Surrogate-model predictions for possibly hypothetical materials (not simulated directly).

| crystal | symmetry | case | theory | E_vac − E_VBM [eV] |
|---|---|---|---|---|
| zirconium pyroarsenate | C2/c | (13-3)-oriented surface, from the bulk band edges | ML-r²SCAN | 8.74 |